Values estimated by a neural network for real and hypothetical materials (not first-principles results).

According to ML-HSE06, TbTi4N6 (space group No. 63) (remark: 4f levels left out) has an estimated band gap of 0.00 eV.

According to ML-r2SCAN, TiFeAl2 (space group No. 216) has a plasma frequency of 1.20 eV.

According to ML-HSE06+SOC, the In0.4375Ga0.5625As0.75P0.25–In0.5Al0.1875Ga0.3125P heterointerface on a (001) GaAs substrate (remark: this method failed a lab check) has a hole barrier from the first layer into the second of 0.61 eV.

At the ML-r2SCAN+rVV10 level, melt-quenched amorphous silicon magnesium oxynitride (Si0.78Mg0.22O0.396N0.923) (remark: a learned potential made the glass) shows a density of 2.91 g/cm³.

According to ML-r2SCAN, the amorphous ZrO2–W3V interface (remark: a learned potential made the glass; this method failed a lab check) has an effective work function of 4.01 eV.

At the ML-r2SCAN level, the amorphous Al2O3–PbSn interface (remark: a learned potential made the glass) shows a unrelaxed work of separation of 0.31 J/m².

According to ML-r2SCAN, amorphous Ta48Si38Sc14 oxide (remark: a learned potential made the glass) has a formation energy of -3.02 eV/atom.

According to ML-r2SCAN, RuB2 on β-Ga2O3(010) has an interface energy of 1.67 J/m².

At the ML-r2SCAN level, melt-quenched amorphous silicon boron oxynitride (Si0.65B0.35O0.192N1.089) (remark: a learned potential made the glass) shows a static dielectric constant of 7.21.

According to ML-r2SCAN, a dilute Mn solute in Pd (space group Fm-3m) has a heat of solution from its element of -1.64 eV.

According to ML-r2SCAN+rVV10, melt-quenched amorphous Te0.31S0.29Se0.25Si0.15 (remark: a learned potential made the glass) has a density of 3.86 g/cm³.

At the ML-r2SCAN level, a Sc3Si5/AlP (001) Schottky contact shows an interface energy of 0.38 J/m².

According to ML-r2SCAN+rVV10 with HSE06 band edges, the ML GeS/Sn (100) interface (remark: this method failed a lab check) has an electron barrier of 1.02 eV.

According to ML-RPBE, the (001) face of Tb3Ru2Ge3 (space group No. 63) has an adsorption energy of N by RPBE of -0.78 eV.

According to ML-r2SCAN+rVV10, melt-quenched amorphous Zn0.73Sr0.27Ox (remark: a learned potential made the glass) has a formation energy of -1.93 eV/atom.

According to ML-HSE06+SOC, the AlxGa1−xAs (x = 0.75)–AlxGa1−xAs (x = 0.1875) heterointerface on a (001) GaAs substrate (remark: this method failed a lab check) has a hole barrier from the first layer into the second of -0.33 eV.

At the ML-r2SCAN+rVV10 level, melt-quenched amorphous In0.65Ti0.21Sr0.14O1.54 (remark: a learned potential made the glass) shows a Young's modulus of 97 GPa.

According to ML-r2SCAN+D4, the (11-20) surface of Po4Te7Se (space group R-3m) has an ionization energy of 4.95 eV.

According to ML-r2SCAN+rVV10, the tetragonal Bi2O2Te (112)/tetragonal ZrSiO4 (110) interface (remark: this method failed a lab check) has a work of separation of 0.51 J/m².

According to ML-r2SCAN+rVV10 with HSE06 band edges, InSe (0001) (P63/mmc) covered by orthorhombic Sb2S3 (100) has a valence offset (film less substrate) of -0.05 eV.

According to ML-r2SCAN+rVV10 with HSE06 band edges, O vacancy in C6H3Br2OTl (space group P21/c) (remark: further charges may be stable) has a transition level above valence band (0/-1) of 3.14 eV.

At the ML-r2SCAN level, HfAuO4 (space group No. 10) shows a shear modulus of 58 GPa.

At the ML-HSE06 level, SnCl2 (space group No. 19) shows an electronic permittivity of 4.26.

At the ML model of a learned potential level, melt-quenched amorphous Sr0.43Al0.32Si0.25O1.41 shows a density of 3.51 g/cm³.